ordered MnTe0.8Se0.2 (#160); ML-r2SCAN+rVV10 and r2SCAN; longitudinal g_max 35 mV m/N